Throughout this document, values are a machine-learned model's estimates of what the named functional would produce, not calculations or measurements. Some random noise has been added.

The interstitial trapping energy obtained with ML-predicted hybrid DFT (HSE06) for the defect in Si-I made by adding the C_i defect to the vacancy-dopant cluster Zn2V (remark: all defects neutral) is 4.4 eV.
The ML-predicted r2SCAN+rVV10 relaxed work of adhesion for the Nb(110)-on-Mo2C(111) interface carrying 8.2 atoms/nm² of H (remark: this method has passed no lab check, and failed one on pairs that react) is 3.48 J m-2.
Here the interface segregation energy for the Ni_i defect at the plane of contact between Sr and Ge(100) (remark: an idealized interface) is given by ML-predicted DFT (r2SCAN) as about -1.7 eV.
Estimated association energy for neutral defects (isolated defects minus complex) for the As_Ge–Ti_Ge center in tetragonal germanium dioxide (ML-predicted hybrid DFT (HSE06)): about 0.5 eV.
Estimated impurity-modified work of separation for the W(110)-on-LaAlO3(10-14) interface carrying Si impurities at 1.1e15 cm⁻² (remark: not checked against measurements) (ML-predicted DFT (r2SCAN)): 1.5 J m-2.
Going by ML-predicted r2SCAN+rVV10, the interfacial work of separation for Ta2O5(111) coated with Ir(111), with 2.0 S atoms per square nanometre at the boundary (remark: this method failed a lab check: a work of adhesion's change between two substrates) should be about 0.23 J m-2.
In ML-predicted hybrid DFT (HSE06), the binding energy (positive if they attract) (between neutral defects) associated with a substitutional Ta atom complexed with a substitutional Zr atom (Ta_Ge–Zr_Ge) in diamond-cubic Ge (Fd-3m) is 1.9 eV.
With exchange and correlation described by ML-predicted hybrid DFT (HSE06), the total cluster binding energy for a vacancy with two S on neighbouring lattice sites in α-Ge (remark: all defects neutral) is 4.29 eV.
Turning to Sb at a site normally held by Ge in the interfacial region of V5Si3/Ge(100) (remark: an idealized interface), the ML-predicted DFT (r2SCAN) best-site segregation energy (interface minus semiconductor interior) amounts to -1.1 eV.
The ML-predicted hybrid DFT (HSE06) binding energy (positive if they attract) (between neutral defects) for H on Ge's site next to O on Ge's site in diamond-cubic Ge (Fd-3m) is about 2.2 eV.
ML-predicted DFT (r2SCAN) bulk-to-interface transfer energy (dopant energy at the best interface site minus that in the semiconductor) for FeGe on Ge(100) with one Ag atom in an interstitial position at the interface (remark: an idealized interface): -1.4 eV.
[ML-predicted r2SCAN+rVV10] The work of separation (relaxed separated slabs minus the joined interface, per unit area, with the impurity on its preferred side) for TaN-terminated Ta2N(11-21) covered first with Mg at 0.88 monolayer coverage and then with TiAl(101) (remark: this method has passed no lab check, and failed one on pairs that react) is 1.7 J m-2.
